Machine-learning estimates, not calculations

{"formula": "Co₂B(101) grown on Ru₂Si(001)", "xc": "estimated r2SCAN+rVV10", "interfacial work of separation [J/m2]": 4.1}
{"formula": "Fm-3m Pt(111) on P42/m La2Pd2O5(110)", "xc": "estimated r2SCAN+rVV10", "remark": "this method failed a lab check: work of separation", "interfacial work of separation [J/m2]": 2}
{"formula": "AlSb(100) grown on PbS(110)", "xc": "estimated r2SCAN+rVV10", "interfacial work of separation [J/m2]": 1.1}
{"formula": "Ir₄Si₅(001) grown on Cu₂CdSiTe₄(103)", "xc": "estimated r2SCAN+rVV10", "remark": "this method failed a lab check: work of separation", "interfacial work of separation [J/m2]": 1.3}
{"formula": "NiGe(101) grown on V₂AlC(101̄0)", "xc": "estimated r2SCAN+rVV10", "interfacial work of separation [J/m2]": 2.3}
{"formula": "PdCu₃(110) grown on Lu(101̄1)", "xc": "estimated r2SCAN+rVV10", "interfacial work of separation [J/m2]": 4}
{"formula": "PtTe(0001) grown on SrP(101̄0)", "xc": "estimated r2SCAN+rVV10", "remark": "this method failed a lab check: work of separation", "interfacial work of separation [J/m2]": 0.9}
{"formula": "PtCoO₂(011̄2) grown on PbO(100)", "xc": "estimated r2SCAN+rVV10", "remark": "this method failed a lab check: work of separation", "interfacial work of separation [J/m2]": 0.6}
{"formula": "Nb₃B₂(100) grown on TbAs(100)", "xc": "estimated r2SCAN+rVV10", "interfacial work of separation [J/m2]": 2.4}
{"formula": "Rb₂S(110) grown on Na₂Se(110)", "xc": "estimated r2SCAN+rVV10", "interfacial work of separation [J/m2]": 0.4}
{"formula": "KO(111) grown on Sr₃P₂O₈(0001)", "xc": "estimated r2SCAN+rVV10", "interfacial work of separation [J/m2]": 0.6}
{"formula": "RbF(100) grown on FeSi(100)", "xc": "estimated r2SCAN+rVV10", "interfacial work of separation [J/m2]": 0.5}
{"formula": "Be(0001) grown on Cr(100)", "xc": "estimated r2SCAN+rVV10", "interfacial work of separation [J/m2]": 3.3}
{"formula": "Pt₂Si(101) grown on PtS₂(0001)", "xc": "estimated r2SCAN+rVV10", "remark": "this method failed a lab check: work of separation", "interfacial work of separation [J/m2]": 0.9}
{"formula": "HfGe₂(010) grown on InTe(110)", "xc": "estimated r2SCAN+rVV10", "interfacial work of separation [J/m2]": 1.3}
{"formula": "Pnma LaLuO3(100) on R-3m RbHoO2(0001)", "xc": "estimated r2SCAN+rVV10", "interfacial work of separation [J/m2]": 0.3}